# A fitted model's guesses

ML-GGA-PBEsol gives Zr4Al2N3 [P-3m1] a B_0 of 163 GPa.
ML-r²SCAN predicts that Po4Te3P6Se2 [C2/m] has a B_0 of 21.4 GPa.
ML-r²SCAN predicts that Cu5In [R32] has a B_0 of 135 GPa.
ML-GGA-PBEsol predicts that ZnNiAs [F-43m] has a B_0 of 128 GPa.